According to ML-r²SCAN with hybrid band edges, the P$_{0.8}$N$_{0.2}$O$_{2.5}$/GaN interface (remark: a learned potential made the glass; this method failed a lab check) has a conduction-edge offset (P$_{0.8}$N$_{0.2}$O$_{2.5}$ minus GaN) of 4.35 eV.
According to ML-r²SCAN with hybrid band edges, the Al$_{0.8}$Nb$_{0.2}$O$_{1.7}$/1L-MoS$_{2}$ interface (remark: a learned potential made the glass; this method failed a lab check) has a conduction-edge offset (Al$_{0.8}$Nb$_{0.2}$O$_{1.7}$ minus MoS$_{2}$) of 1.55 eV.
According to ML-r²SCAN with hybrid band edges, amorphous Nd2Zn2O5 on GaN (remark: a learned potential made the glass; this method failed a lab check; 4f levels left out) has a conduction-edge offset (Nd$_{2}$Zn$_{2}$O$_{5}$ minus GaN) of 0.50 eV.
According to ML-r²SCAN with hybrid band edges, the Ga$_{0.7}$V$_{0.3}$O$_{1.8}$/Ge$_{7}$Sn interface (remark: a learned potential made the glass; this method failed a lab check) has a conduction-edge offset (Ga$_{0.7}$V$_{0.3}$O$_{1.8}$ minus Ge$_{7}$Sn) of 1.50 eV.